amorphous Ba48Hf42La10 oxide by ML-r2SCAN+rVV10 (remark: a learned potential made the glass) -> Young's modulus 63 GPa
amorphous Si54Ta38Ca8 oxynitride with 46% N by ML-r2SCAN+rVV10 (remark: a learned potential made the glass) -> Young's modulus 126 GPa